| compound | symmetry | functional | plasma energy ħω_p [eV] |
|---|---|---|---|
| Cs2BaInBi2 | Pmc21 | ML-r²SCAN | 1.54 |
| La2Bi2Si | C2/m | ML-r²SCAN | 1.56 |